# Properties predicted by machine learning for real and hypothetical materials (not calculations)

Within ML-r2SCAN meta-GGA, CaZnS2 (space group Pna21) is found to have a vibrational free energy (1000 K) of -366 meV/atom.